Estimates for ideal, clean interfaces

Calculations on Fm-3m Pt(111) on a P6_3/mmc TiSe(10-10) substrate with surrogate r2SCAN+rVV10 yield a work of separation of 3.42 J/m².
With surrogate r2SCAN+rVV10, we obtain for Fd-3m ZrW2(110) on a F-43m AgI(110) substrate (remark: this method failed a lab check: work of separation) a work of separation of 1.98 J/m².
Calculations on P6_3/mmc AlTi4N3(0001) on a Pm-3m BaNbO3(100) substrate with surrogate r2SCAN+rVV10 yield a work of separation of 2.85 J/m².
Calculations on Pm-3m YZn(110) on a Pa-3 PtAs2(110) substrate with surrogate r2SCAN+rVV10 (remark: this method failed a lab check: work of separation) yield a work of separation of 2.94 J/m².
Calculations on R-3c LaAlO3(01-12) on an I4/mmm Ba4Sb2O(001) substrate with surrogate r2SCAN+rVV10 yield a work of separation of 2.01 J/m².
With surrogate r2SCAN+rVV10, we obtain for Cmce CoGe2(110) on a Fm-3m Cu(110) substrate a work of separation of 2.77 J/m².
With surrogate r2SCAN+rVV10, we obtain for Im-3m Na(100) on a Pnma Ni2Ge(100) substrate a work of separation of 1.37 J/m².
Calculations on Pmmn RuB2(001) on a P4_2/mnm SnO2(101) substrate with surrogate r2SCAN+rVV10 (remark: this method failed a lab check: work of separation) yield a work of separation of 2.26 J/m².
With surrogate r2SCAN+rVV10, we obtain for Fm-3m Pt(110) on a R-3 MgTiO3(01-12) substrate (remark: this method failed a lab check: work of separation) a work of separation of 1.66 J/m².
With surrogate r2SCAN+rVV10, we obtain for Fm-3m NiSi2(110) on a Cmc2_1 Ge2ON2(100) substrate (remark: this method failed a lab check: work of separation) a work of separation of 2.47 J/m².
With surrogate r2SCAN+rVV10, we obtain for Pm-3n W(110) on an Ia-3 Dy2O3(110) substrate (remark: this method failed a lab check: work of separation) a work of separation of 2.53 J/m².
Calculations on P6_3/mmc GaS(0001) on a P6_3/mmc Na3Sb(0001) substrate with surrogate r2SCAN+rVV10 yield a work of separation of 0.35 J/m².